Approximate values: calculated results with some random noise added.

Approximate r²SCAN predicts the transition level ε(1−/2−) measured from the VBM for a Hf–Mg defect pair (Hf_{Al}–Mg_{Al}) in alpha-aluminium oxide to be 7.20 eV.
In the case of tetragonal SrWO₄(112) on top of tetragonal CuAlSe₂(101), the CBO (SrWO₄ − CuAlSe₂) from approximate r²SCAN+rVV10 with HSE06 band edges is 0.26 eV.
Going by approximate HSE, the E_m (3D) for Cu migration by the interstitial mechanism in Y2O3 (Ia-3, bixbyite, charge +1) (remark: The test that the top is a first-order saddle didn't settle) should be 1.16 eV.
System: a Mn–S defect pair (Mn_{Ga}–S_{N}) in wurtzite gallium mononitride; functional: approximate r²SCAN; pairing energy (positive = bound) for Mn_{Ga}[1+] + S_{N}[1+] -> (Mn_{Ga}-S_{N})[2+]: about -0.56 eV.
With exchange and correlation described by approximate r²SCAN, the W_sep (unrelaxed) for Sc₃Hf on top of a-HfSiO₄ (remark: a learned potential made the glass) is 3.9 J/m^2.
The approximate HSE06+SOC number for the CBO (GaAs − In₀.₅Al₀.₁₈₇₅Ga₀.₃₁₂₅P) of In0.5Al0.1875Ga0.3125P/GaAs on GaAs(001) is about -0.47 eV.
Approximate PBE0 | a Si–Zr defect pair (Si_{Ga}–Zr_{Ga}) in beta-gallia (C2/m) | pairing energy (positive = bound) for Si_{Ga}[1+] + Zr_{Ga}[1+] -> (Si_{Ga}-Zr_{Ga})[2+] | -0.24 eV
For a Mg–Sc defect pair (Mg_{Si}–Sc_{Si}) in 4H-carborundum, the transition level ε(1−/2−) measured down from the CBM at the approximate HSE level of theory is about 2.2 eV.
